# Surrogate-model predictions (not simulated directly)

We ran ML-r²SCAN with HSE06's shift on amorphous BO₀.₁₆₉N₀.₈₈₇ (remark: a learned potential made the glass; this method failed a lab check) and found that its predicted optical gap E_opt from Tauc extrapolation is 4.69 eV. We ran ML-r²SCAN on the (0001) surface of MoZn2 in P-3m1 and found that its E_vac − EF is 4.49 eV. When amorphous Ge₅₆As₁₃Se₃₁ is calculated with ML-r²SCAN+rVV10 (remark: a learned potential made the glass), the density (d) is 4.92 g/cm3. When amorphous Co₆₃Nb₂₄Hf₉Si₄ is calculated with ML-r²SCAN (remark: a learned potential made the glass), the formation energy per atom is -0.03 eV per atom. When CdMn₂UO₆ in P1 is calculated with ML-r²SCAN, the average linear thermal expansivity at T = 300 K is 8.8 10⁻⁶/K. We ran ML-r²SCAN on an Y₃Ni₂Pd(1 0 1) slab in P4/mmm and found that its E_vac − EF is 3.08 eV. When WMo₂Te₆ in P1̄ is calculated with ML-r²SCAN+rVV10, the effective mass of a hole (m*h) is 1.23 m₀. When amorphous Y₀.₆₁Si₀.₃₉O₀.₉₀₁N₀.₅₂₉ is calculated with ML-r²SCAN (remark: a learned potential made the glass), the predicted E_gap (incl. tail states) is 3.24 eV. When InGa₁₄Bi in Amm2 is calculated with ML-r²SCAN, quasi-harmonic to first order, the average linear CTE at 300 K (r2SCAN) is 21.7 10⁻⁶/K. When bilayer AlBr3 is calculated with ML-r²SCAN+rVV10 (remark: this method failed a lab check), the W_sep is 0.166 J/m². When a La-for-Ca substitution in SrCa₂O₃ in P3̄m1 is calculated with ML-r²SCAN with HSE06 band edges (remark: further charges may be stable), the (1+/0) donor level above the valence band is 5.01 eV. We ran ML-r²SCAN with HSE06 band edges on InP(110) contacted by IrSn₂ (remark: this method failed a lab check) and found that its Schottky barrier to the conduction band is 0.41 eV. When amorphous 80.2Ta₂O₅–19.8TiO₂ (mol%) is calculated with ML-r²SCAN+rVV10 (remark: a learned potential made the glass), the density (d) is 7.19 g/cm3. We ran ML-r²SCAN+U+rVV10 on Cs₂MoI₂Br₄ in I4̄2m and found that its effective mass of a hole (m*h) is 2.00 m₀. When a Tl₃Cu gate electrode on ZrO₂ is calculated with ML-r²SCAN (remark: a learned potential made the glass; this method failed a lab check), the metal gate effective work function is 3.92 eV. When the molybdite-type MoO₃(100)/Hf(0001) interface is calculated with ML-r²SCAN+rVV10 (remark: this method failed a lab check), the ideal work of separation is 4.68 J/m². When the (101) surface of Cu4PtO5 in P2/m is calculated with ML-RPBE, the N adsorption energy (RPBE) is 1.60 eV. We ran ML-r²SCAN with HSE06's shift on amorphous 90SrO–10ZnO (mol%) (remark: a learned potential made the glass; this method failed a lab check) and found that its predicted optical gap E_opt from Tauc extrapolation is 3.47 eV. When amorphous Si₁₆As₇S₄₆Se₃₁ is calculated with ML-HSE (remark: a learned potential made the glass), the predicted bandgap without tail states is 2.90 eV. We ran ML-r²SCAN, quasi-harmonic to first order on Y2NiRuAl in I-4 and found that its average linear CTE at 300 K (r2SCAN) is 10.0 10⁻⁶/K. We ran an ML model of the study of a defect (r²SCAN, against HSE06's band edges) on a Nb-for-Si substitution in silicon carbide in P6₃mc (remark: further charges may be stable) and found that its ΔEf of the defect at midgap under optimal growth conditions for its formation is 3.47 eV. We ran ML-r²SCAN on amorphous Ni₄₆N₅₀Ti₄ (remark: a learned potential made the glass) and found that its formation energy per atom is 0.08 eV per atom. We ran ML-r²SCAN on Li₃Mg₅GeP₃ in R3m and found that its effective mass of a hole (m*h) is 0.69 m₀. When the Ge₀.₂₈₁₂₅Si₀.₇₁₈₇₅/Ge₀.₃₇₅Si₀.₆₂₅ interface, pseudomorphic on GaAs(110) is calculated with ML-HSE06+SOC (remark: this method failed a lab check), the conduction-band edge of Si₀.₆₂₅Ge₀.₃₇₅ above that of Si₀.₇₁₈₇₅Ge₀.₂₈₁₂₅ is 0.07 eV.